These calculated values have been blurred a little, so none is exact

monoclinic hafnia (space group P21/c, monoclinic), Si_Hf-C_O complex by approximate HSE => Eb for (C_O–Si_Hf)^+2 from C_O^+2 + Si_Hf^0 (> 0 is attractive) 3.66 eV